Predictions of a model fitted to DFT for materials that may not exist (not calculations)

ML-HSE06 predicts that orthorhombic Si<sub>3</sub>N<sub>4</sub> (silicon nitride) [P2<sub>1</sub>2<sub>1</sub>2<sub>1</sub>, No. 19] has an electronic permittivity of 3.99.
ML-HSE06 gives tetragonal CsB<sub>2</sub>NbO<sub>6</sub> [I4<sub>1</sub>/a, No. 88] an electronic permittivity of 3.06.
ML-HSE06 predicts that Ca4PtO6 [Imm2] has an electronic permittivity of 3.96.
ML-r2SCAN predicts that LiNbN2 [R-3m] has an electronic permittivity by r2SCAN of 9.8.
ML-HSE06 predicts that orthorhombic La<sub>4</sub>Bi<sub>2</sub>S<sub>9</sub> [Pnma, No. 62] has an electronic permittivity of 8.2.
ML-r2SCAN predicts that orthorhombic Li<sub>4</sub>AlGa<sub>3</sub>Ge<sub>2</sub>S<sub>12</sub> [Fdd2, No. 43] has an electronic permittivity by r2SCAN of 4.67.
ML-r2SCAN gives tetragonal Zr<sub>2</sub>Ni<sub>2</sub>GaSb [I-42d, No. 122] an electronic permittivity of 20.2.
ML-r2SCAN and r2SCAN+rVV10 predicts that triclinic C<sub>18</sub>H<sub>33</sub>N<sub>3</sub>O<sub>5</sub> [P1, No. 1] has an electronic permittivity of 2.40.